| Compound | Space group | System | Functional | Remark | Formation energy (charge 0, Fermi level at VBM) [eV] |
|---|---|---|---|---|---|
| orthorhombic Sc<sub>2</sub>S<sub>3</sub> (scandium sulfide) | Fddd, orthorhombic | Co<sub>Sc</sub> defect, at the chemical potential limit most favorable to the defect | ML-r²SCAN with HSE06 band edges | further charges may be stable | 1.21 |
| PbHg6Al8Te20 | I-4 | Al vacancy, in the growth that favours it most | ML-r²SCAN+rVV10 with HSE06 band edges | further charges may be stable | 1.63 |